Surrogate-model predictions

formula & theory & remark & work of separation [J/m²] \\
\hline
cubic GaN (111)A with a TiSe₂ (0001) overlayer & estimated r2SCAN+rVV10 & this method failed a lab check: work of separation & 1.6 \\
TaNi₂ (112) with a PtSn (10-11) overlayer & estimated r2SCAN+rVV10 & - & 3.8 \\
Au (100) with a Pm (0001) overlayer & estimated r2SCAN+rVV10 & - & 3.3 \\
In (101) with a PaAs (100) overlayer & estimated r2SCAN+rVV10 & - & 1.1 \\
La₂SiO₅ (10-1) with a Mg (10-11) overlayer & estimated r2SCAN+rVV10 & this method failed a lab check: work of separation & 0.9 \\
Cu₃Au (111) with a HfB₂ (10-11) overlayer & estimated r2SCAN+rVV10 & - & 3.3 \\
I-42d CuInS2(110) on Pnma La2TiO5(001) & estimated r2SCAN+rVV10 & - & 1.3 \\
Fm-3m Ir(110) on Fm-3m TaN(100) & estimated r2SCAN+rVV10 & - & 4.3 \\
Cmc21 Sr2Nb2O7(010) on P-62m CaP(10-10) & estimated r2SCAN+rVV10 & - & 1.1 \\
P42/mnm MoO2(101) on Cmcm ZrSi2(001) & estimated r2SCAN+rVV10 & - & 2.3 \\
Ag₂F (10-10) with a HfN (100) overlayer & estimated r2SCAN+rVV10 & - & 2.6 \\
CaZnF₄ (112) with a CeO₂ (111) overlayer & estimated r2SCAN+rVV10 & - & 1.4 \\